Values estimated by a neural network for possibly hypothetical materials

[ML-r2SCAN+rVV10] Mn2PO6 (space group P-31m): largest phonon DOS gap = 38 cm-1
[ML-r2SCAN meta-GGA] Na2CaHfF8 (space group I-4): largest phonon DOS gap = 19 cm-1
[ML-r2SCAN+rVV10] barium magnesium gallium arsenide (Ba2MgGa2As4) (space group C2/m): largest phonon DOS gap = 7 cm-1
[ML-r2SCAN meta-GGA] strontium gallate (space group Pnma): largest phonon DOS gap = 5 cm-1
[ML-r2SCAN+rVV10] LaMg9Ge7Bi2As7P7 (space group R3m): largest phonon DOS gap = 16 cm-1
[ML-r2SCAN meta-GGA] Ca3ScB3S9 (space group R-3): largest phonon DOS gap = 266 cm-1
[ML-r2SCAN meta-GGA] Dy3S2Cl5 (space group Pnma): largest phonon DOS gap = 12 cm-1
[ML-r2SCAN meta-GGA] LiLaPO5H (space group P-1): largest phonon DOS gap = 2580 cm-1